The following values are all machine-learning estimates of the named functional's results, rather than calculations or measurements. Some random noise has been added.

For a system consisting of CuZn (110) bonded to TaN (001) (rock salt structure) with H at a dose of 5.2e14 cm^-2 in between (remark: not checked against measurements), the ML-r2SCAN impurity-modified work of separation is 1.2 J m⁻².
ML-r²SCAN+rVV10 predicts the work of adhesion (energy per area to part the interface into relaxed surfaces, leaving the impurity where the energy is lower) for Cr (110) deposited over an amount of Cl equivalent to 0.88 ML on HfO<sub>2</sub> (111) (baddeleyite structure) (remark: this method failed a lab check: a work of adhesion's change between two substrates) to be 0.6 J m⁻².
For Pt<sub>2</sub>Si on SiGe (110) with a single Mn interstitial at the interface (remark: an idealized interface), the ML-r2SCAN segregation energy (best interface site versus semiconductor bulk, negative values favour pile-up) is -2.39 eV.
ML-r2SCAN best-site segregation energy for the N_i defect located at the SiGe (110)/V<sub>5</sub>Si<sub>3</sub> boundary (remark: an idealized interface): -2.3 eV.
Note that the ML-r2SCAN interface segregation energy (referenced to the dopant inside the semiconductor, negative if the best interface site attracts it) for Sn substituting for Si where TiAl meets Si (100) (remark: an idealized interface) is about -0.17 eV.
